crystal	method	remark	rigid work of separation [J/m2]
largely disordered CdTa on amorphous HfO2	ML-r2SCAN	a learned potential made the glass	2.23